Rough figures, taken from calculations and perturbed at random

θ-Al2O3 (C2/m, monoclinic), N interstitial migration, charge state -1 | approximate r2SCAN meta-GGA | migration barrier along [0 1 0]: 0.84 eV
zincblende BN (F-43m, cubic), Ca interstitial migration, charge state +2 | approximate r2SCAN meta-GGA (remark: In r2SCAN a form with the displaced host atom further from the guest, or the host further rearranged, lies up to 0.3 eV below the lowest compact form) | E_mig for 3D diffusion: 2.22 eV
zincblende InP (F-43m, cubic), Ni interstitial migration, charge state 0 | approximate r2SCAN meta-GGA | E_mig for 3D diffusion: 0.91 eV
fcc Cu (Fm-3m, cubic), migration of the Zn_Cu–V_Cu pair | approximate r2SCAN meta-GGA | E_mig for 3D diffusion: 0.39 eV
rocksalt MgO (Fm-3m, cubic), P interstitial migration, charge state -1 | approximate HSE06 hybrid DFT | E_mig for 3D diffusion: 1.11 eV
SnO2 (P42/mnm), Fe migration by the interstitial mechanism, rutile, charge +2, unpaired electrons: 4 | approximate r2SCAN meta-GGA (remark: In r2SCAN, at the highest saddle, a mostly filled level lies 0.29 eV above the host's conduction edge, so with that method's gap the defect may not hold this charge there) | migration barrier along [0 0 1]: 0.27 eV
zincblende AlAs (F-43m, cubic), vanadium interstitial migration, charge state 0, unpaired electrons: 5 | approximate HSE06 hybrid DFT | E_mig for 3D diffusion: 0.51 eV
fcc Ag (Fm-3m, cubic), F interstitial migration | approximate r2SCAN meta-GGA | E_mig for 3D diffusion: 0.79 eV